Calculated results with some random noise added

monoclinic gallium oxide, complex formed by an interstitial lithium atom and a substitutional sulfur impurity at the oxygen site
functional: approximate hybrid DFT (HSE06)
remark: S_O–Li_i(+5) may not be converged
transition level (3+/5+) below E_c: 3.33 eV

calcium fluoride (CaF2) (Fm-3m), interstitial zinc (Zn_i) diffusion, fluorite-type, neutral
functional: approximate DFT (r2SCAN)
3D migration barrier: 1.32 eV

HZO (HfZrO4) (Pc), interstitial magnesium (Mg_i) diffusion, ordered ferroelectric, +2 charge state
functional: approximate hybrid DFT (HSE06)
[1 0 0] migration barrier: 2.24 eV

La2O3 (P-3m1), Si migration by the interstitial mechanism, hexagonal, charge +4
functional: approximate hybrid DFT (HSE06)
remark: The lowest form's or the saddle's largest moves, in the smaller cell and then in HSE06, add up to over 0.8 Å, so HSE06's value is less sure
ΔE_m for migration in the (0 0 1) plane: 1.99 eV

alpha-tin monoxide (P4/nmm), complex formed by a substitutional yttrium impurity at the tin site and a substitutional yttrium impurity at the tin site
functional: approximate hybrid DFT (HSE06)
complex binding energy ((Y_Sn-Y_Sn)⁰ from Y_Sn¹⁺ + Y_Sn¹⁺ + 2 e⁻, energy cost of separating the pair): 0.97 eV

zinc oxide (ZnO), complex formed by a substitutional indium impurity at the zinc site and a substitutional chlorine impurity at the oxygen site
functional: approximate hybrid DFT (HSE06)
complex binding energy ((Cl_O-In_Zn)²⁺ from Cl_O¹⁺ + In_Zn¹⁺, energy cost of separating the pair): -0.56 eV

α-Al2O3 (R-3c), Zr on Al's site next to Zr on Al's site
functional: approximate hybrid DFT (HSE06)
double donor level (1+/2+) above E_v: 4.77 eV

monoclinic hafnium oxide, complex formed by an oxygen interstitial and a substitutional silicon impurity at the hafnium site
functional: approximate hybrid DFT (HSE06)
complex binding energy ((Si_Hf-O_i)⁰ from Si_Hf⁰ + O_i⁰, energy cost of separating the pair): 1.05 eV